These calculated values have been blurred a little, so none is exact

approximate hybrid DFT (HSE06) gives O on C's site next to interstitial F in 4H-SiC (P63mc) a pair binding energy (positive if bound) for O_C^{+2} + F_i^{-1} ⇌ (O_C–F_i)^{+1} of 2.84 eV.
approximate hybrid DFT (HSE06) predicts that the (Na_Ca–O_F) defect complex in CaF2 (No. 225) (remark: the host may rearrange around Na_Ca–O_F(0)) has a pair binding energy (positive if bound) for neutral defects of 1.95 eV.
approximate hybrid DFT (HSE06) predicts that the (V_B–V_N) defect complex in c-BN (remark: v_N can rearrange into a lower defect) has a pair binding energy (positive if bound) for V_B^{0} + V_N^{+2} ⇌ (V_B–V_N)^{+2} of 3.24 eV.
approximate hybrid DFT (HSE06) gives In on Hf's site next to Ta on Hf's site in monoclinic HfO2 (P21/c) an acceptor ionization energy (-1/0) of 4.85 eV.
approximate hybrid DFT (HSE06) gives Ni diffusing interstitially in wurtzite GaN (No. 186) (q=+2, unpaired electrons: 2) a migration barrier in the (0 0 1) plane of 1.66 eV.
approximate hybrid DFT (HSE06) predicts that the (F_i–O_i) defect complex in Ge-I has a pair binding energy (positive if bound) for Fermi energy at the conduction band edge of 0.55 eV.
approximate hybrid DFT (HSE06) gives the (F_O–N_O) defect complex in InGaZnO4 (No. 10) (ordered arrangement of the alloy atoms) a pair binding energy (positive if bound) for F_O^{+1} + N_O^{-1} ⇌ (F_O–N_O)^{0} of 0.8 eV.
approximate hybrid DFT (HSE06) gives the (V_Be–H_i) defect complex in wurtzite BeO (No. 186) a pair binding energy (positive if bound) for neutral defects of 7.36 eV.
approximate hybrid DFT (HSE06) predicts that the (Y_Zr–Y_Zr) defect complex in HfZrO4 (No. 7) (ordered arrangement of the alloy atoms) has a pair binding energy (positive if bound) for neutral defects of 1.03 eV.
approximate hybrid DFT (HSE06) predicts that a C_O center in cassiterite (SnO2) has a transition level (-1/+2) above Ev of 2.64 eV.
approximate hybrid DFT (HSE06) predicts that the (Be_Al–Zn_Al) defect complex in w-AlN has a double acceptor level (-2/-1) above Ev of 1.9 eV.
approximate hybrid DFT (HSE06) predicts that the (Ca_Y–N_O) defect complex in C-type Y2O3 has a pair binding energy (positive if bound) for Ca_Y^{-1} + N_O^{-1} ⇌ (Ca_Y–N_O)^{-2} of -0.09 eV.